Properties predicted by machine learning.

| crystal | method | remark | result |
|---|---|---|---|
| HgCdSe (Hg content 31.25%)/MgHgSe (Mg content 18.75%) heterostructure, (001) orientation, at the in-plane lattice constant of CdSe₀.₈₇₅Te₀.₁₂₅ | ML-HSE06 + SOC | this method failed a lab check | hole barrier from the first layer into the second -0.13 eV |
| Pb(001)/WO₃(001) | ML-r2SCAN+rVV10 | this method failed a lab check | work of separation 0.60 J/m² |